Estimates for ideal, clean interfaces

Q: What does ML-predicted r2SCAN+rVV10 give for Pnnm CaCl2(010) on I4/mmm Ba4Sb2O(101)?
A: The work of interfacial separation is 0.46 J m-2.

Task: estimate the ML-predicted r2SCAN+rVV10 result for the Sn(100)/Sb2Te3(0001) interface (remark: this method failed a lab check: work of separation).
Answer: work of interfacial separation 0.39 J m-2